These calculated values have been blurred a little, so none is exact

monoclinic HfO2 [P21/c], nearest-neighbour pair of C at a site normally held by O and S at a site normally held by O
functional: approximate HSE06
remark: a level of C_O–S_O may be missing
energy of the +1/0 transition below the conduction band bottom: 2.8 eV

β-Ga2O3 [C2/m], nearest-neighbor pair of sulfur substituting for oxygen and iron at a gallium site
functional: approximate HSE06
binding energy for Fe_Ga(0) + S_O(+2) → Fe_Ga–S_O(+2): 0.18 eV

wurtzite AlN, Ca on Al's site next to a vacancy of Al
functional: approximate HSE06
remark: the host may rearrange around Ca_Al–v_Al(0); Ca_Al–v_Al can rearrange into a lower defect; v_Al can rearrange into a lower defect
energy lowering upon pairing, Ca_Al(0) + v_Al(0) → Ca_Al–v_Al(0): 1.54 eV

zinc-blende GaAs [F-43m], complex of sulfur replacing an arsenic atom and selenium replacing an arsenic atom
functional: approximate HSE06
remark: the host may rearrange around S_As–Se_As(0)
ε(+2/0) referenced to the valence band edge: 0.86 eV

2H-MoS2, Cl_S-Cl_S pair
functional: approximate HSE06
remark: Cl_S–Cl_S(+2) has its parts in two layers
binding energy for Cl_S(+1) + Cl_S(+1) → Cl_S–Cl_S(+2): -0.47 eV

4H-SiC [P63mc], Ga on the Si sublattice paired with F at an interstitial site at nearest-neighbour distance
functional: approximate HSE06
binding energy (positive if they attract) (Fermi level at the valence band's top): -0.05 eV

corundum (Al2O3), 1NN complex of a single La atom replacing Al with the Ge-on-Al substitution
functional: approximate HSE06
remark: some electrons of Ge_Al–La_Al(-3) may be the host's own
location of ε(-1/-3) above the valence band edge: 7.56 eV

beta-Si3N4, Ge_Si-V_N pair
functional: approximate HSE06
ε(-2/-3) above the valence band maximum: 4.56 eV

quartz-type GeO2, substitutional Al on the Ge sublattice beside substitutional Al on the Ge sublattice
functional: approximate HSE06
remark: the host may rearrange around Al_Ge–Al_Ge(+1); a lower state of Al_Ge–Al_Ge(+1) may be missing
+1/-1 level relative to the VBM: 1.85 eV

Cu2O [Pn-3m], interstitial As atoms with charge +1, cuprite
functional: approximate r2SCAN
remark: The lowest form's or the saddle's largest moves, in the smaller cell and then in HSE06, add up to over 0.8 Å, so HSE06's value is less sure
energy barrier for diffusion (excluding formation) (in all three dimensions): 0.8 eV

diamond, Ge on C's site next to N on C's site
functional: approximate HSE06
ε(+1/0) referenced to the valence band edge: 3.31 eV

LiTaO3, S_O bound to a nearest-neighbour O vacancy carrying total charge +2, rhombohedral
functional: approximate r2SCAN
remark: The lowest form's or the saddle's largest moves, in the smaller cell and then in HSE06, add up to over 0.8 Å, so HSE06's value is less sure
rate-limiting migration barrier (within the (0 0 1) plane): 1.9 eV

silicon, Au at a site normally held by Si as a nearest neighbour of one B atom in place of a host Si atom
functional: approximate HSE06
defect-pair binding energy for Au_Si(0) + B_Si(-1) → Au_Si–B_Si(-1): 0 eV

ZnO, Cu on the Zn site paired with a Zn vacancy carrying total charge -2, wurtzite, unpaired electrons: 1
functional: approximate HSE06
hopping barrier for long-range diffusion (within the (0 0 1) plane): 1.06 eV

ZnS [F-43m], Cu_Zn + V_Zn complex, q = -2, zinc-blende, unpaired electrons: 1
functional: approximate r2SCAN
hopping barrier for long-range diffusion (in all three dimensions): 0.95 eV

bulk 2H-WS2, nearest-neighbour configuration of H at an interstitial site and Re substituting for W
functional: approximate HSE06
remark: the donor level of Re_W is probably too deep
complex binding energy for total charge +2: -0.32 eV

zinc-blende InP, carbon substituting for phosphorus paired with magnesium in place of one indium atom
functional: approximate HSE06
E(-1/-2) − E_VBM: 0.52 eV

rutile SnO2, Fe on interstitial sites in the +3 charge state, unpaired electrons: 5
functional: approximate r2SCAN
diffusion barrier (along [0 0 1]): 0.58 eV

CuAu-I ordered InGaAs2 [P-4m2], Be_Ga-Si_Ga pair, an ordered alloy
functional: approximate HSE06
remark: Be_Ga–Si_Ga(0) can rearrange into a lower defect
binding energy of the neutral pair: 0.77 eV

cubic BN, Mg_B-V_B complex
functional: approximate HSE06
remark: Mg_B–v_B(0) can rearrange into a lower defect; Mg_B–v_B can rearrange into a lower defect
energy gain upon Mg_B(0) + v_B(0) → Mg_B–v_B(0): 1.06 eV

hexagonal La2O3 [P-3m1], La vacancy paired with the Hf-on-La substitution at nearest-neighbour distance
functional: approximate HSE06
remark: Hf_La–v_La(-4) may not be converged
complex binding energy, Hf_La(-1) + v_La(-3) → Hf_La–v_La(-4): 0.57 eV

cubic Sc2O3 [Ia-3], one H atom in an interstitial position and the Si-on-Sc substitution on neighbouring sites
functional: approximate HSE06
transition level above valence band (0/-2): 5.32 eV

HfSiO4 [I41/amd], Cl migration by the vacancy mechanism, zircon-type, on O's site, paired with a vacancy of O, charge +1
functional: approximate r2SCAN
remark: At the highest saddle the closed shell isn't the lowest electronic state
migration barrier (in all three dimensions): 4.8 eV

diamond-cubic Ge [Fd-3m], nearest-neighbor pair of a F_i interstitial and a missing Ge atom
functional: approximate HSE06
binding energy (positive if they attract) (between neutral defects): 2.16 eV